Machine-learning estimates, not calculations

crystal  symmetry  system  functional  remark  result
anatase TiO2  I41/amd  As on O's site next to Ga on Ti's site  ML-predicted HSE06  shallow levels aren't counted  ε(4+/2+) − E_v 2.45 eV
sinoite (disilicon dinitride oxide)  -  nickel–vacancy complex (Ni_Si–V_O)  estimated HSE06  -  binding energy of the complex for E_F at the CBM (energy released on pairing) 0.29 eV
diamond (carbon)  -  boron–hydrogen complex (B_C–Hᵢ)  estimated HSE06  -  binding energy of the complex for B_C⁻ + Hᵢ⁻ ⇌ (B_C-Hᵢ)²⁻ (energy released on pairing) -1.33 eV
SiC  F-43m  vanadium migration by the interstitial mechanism, 3C, charge +2  ML-predicted r²SCAN  -  migration barrier 2.71 eV
HfSiO4  I41/amd  Mg on Hf's site next to P on Si's site  ML-estimated HSE06  -  binding energy of the complex for neutral pair from neutral constituents (energy released on pairing) 6.31 eV
monoclinic HfO₂ (hafnium(IV) oxide)  P2₁/c  diffusion of the P_O-V_O complex, monoclinic, 3+ charge state  surrogate r²SCAN  -  migration barrier 2.37 eV
diamond-cubic germanium  -  carbon–potassium complex (C_Ge–K_Ge)  surrogate HSE06  shallow levels aren't counted  ε(0/−) − E_v 0.27 eV
cubic ZnTe (zinc telluride)  F4̄3m  migration of the silicon interstitial, zinc-blende, 4+ charge state  ML-HSE06  -  migration barrier 1.5 eV
tetragonal ZrSiO₄ (zirconium(IV) silicate)  I4₁/amd  tungsten–copper complex (W_Si–Cuᵢ)  surrogate HSE06  shallow levels aren't counted  ε(+/−) − E_v 5.1 eV
rhombohedral LaAlO3  R-3c  Lu on Al's site next to Si on Al's site  ML-estimated HSE06  -  binding energy of the complex for Lu_Al⁰ + Si_Al⁺ ⇌ (Lu_Al-Si_Al)⁺ (energy released on pairing) 0.13 eV
w-aluminium nitride  -  magnesium–antimony complex (Mg_Al–Sb_Al)  surrogate HSE06  shallow levels aren't counted  ε(+/−) − E_v 4.07 eV
monoclinic InGaZnO₄ (indium gallium zinc oxide)  P2/m  tungsten–lithium complex (W_Zn–Liᵢ), long-range-ordered alloy  ML-predicted HSE06  -  binding energy of the complex for W_Zn⁴⁺ + Liᵢ⁺ ⇌ (W_Zn-Liᵢ)⁵⁺ (energy released on pairing) -1.2 eV
diamond cubic elemental silicon  -  aluminum–bismuth complex (Al_Si–Bi_Si)  ML-predicted HSE06  -  binding energy of the complex for neutral pair from neutral constituents (energy released on pairing) 1.78 eV
molybdenite (moly disulfide)  P6₃/mmc  aluminum–oxygen complex (Al_Mo–Oᵢ)  ML-estimated HSE06  -  binding energy of the complex for Al_Mo⁻ + Oᵢ⁰ + h⁺ ⇌ (Al_Mo-Oᵢ)⁰ (energy released on pairing) 0.49 eV
cubic diindium trioxide  -  silicon–vacancy complex (Si_O–V_O)  ML-estimated HSE06  -  binding energy of the complex for Si_O⁴⁺ + V_O²⁺ ⇌ (Si_O-V_O)⁶⁺ (energy released on pairing) -1.62 eV
wurtzite zinc monoxide  -  gallium–hafnium complex (Ga_Zn–Hf_Zn)  ML-HSE06  -  binding energy of the complex for E_F at the VBM (energy released on pairing) -0.87 eV
wurtzite GaN  P63mc  vacancy of N next to interstitial Ni  estimated HSE06  -  binding energy of the complex for E_F at the VBM (energy released on pairing) -1.16 eV
cubic CdTe (cadmium(II) telluride)  F4̄3m  diffusion of the N_Te-V_Te complex, zinc-blende, 1+ charge state  ML-estimated r²SCAN  -  migration barrier 1.49 eV
β-gallium sesquioxide  -  chlorine–nitrogen complex (Cl_O–Nᵢ)  ML-HSE06  shallow levels aren't counted  ε(2+/0) − E_v 1.92 eV
monoclinic ordered Hf₀.₅Zr₀.₅O₂  Pc  lutetium–vacancy complex (Lu_Zr–V_Hf), long-range-ordered alloy  surrogate HSE06  -  binding energy of the complex for Lu_Zr⁻ + V_Hf⁰ ⇌ (Lu_Zr-V_Hf)⁻ (energy released on pairing) 0.44 eV
cubic BN (boron nitride)  F4̄3m  lithium–manganese complex (Liᵢ–Mnᵢ)  ML-predicted HSE06  -  binding energy of the complex for Liᵢ⁺ + Mnᵢ⁻ ⇌ (Liᵢ-Mnᵢ)⁰ (energy released on pairing) 2.05 eV
α-aluminum(III) oxide  R3̄c  gallium–nickel complex (Ga_Al–Niᵢ)  ML-HSE06  -  binding energy of the complex for Ga_Al⁰ + Niᵢ⁰ ⇌ (Ga_Al-Niᵢ)⁰ (energy released on pairing) 0.32 eV
zinc-blende gallium monoarsenide  F4̄3m  complex formed by antisite arsenic on the gallium sublattice and a vanadium interstitial  ML-HSE06  shallow levels aren't counted  ε(+/0) − E_v 1.12 eV
monoclinic zirconium(IV) oxide  -  barium–fluorine complex (Ba_Zr–F_O)  estimated HSE06  shallow levels aren't counted  ε(+/−) − E_v 1.44 eV